Machine-learning estimates, not calculations

We ran estimated HSE06 on Ga on C's site next to Ti on Si's site in 4H-SiC (remark: shallow levels aren't counted) and found that its 0/-1 level, VBM-referenced is 1.4 eV.
We ran ML-HSE06 on Lu on the Hf sublattice and the Mg_Hf substitutional defect on neighbouring sites in monoclinic HfO2 (P21/c) and found that its binding energy (positive if they attract) (Lu_Hf(-1) + Mg_Hf(0) → Lu_Hf–Mg_Hf(-1)) is 0.4 eV.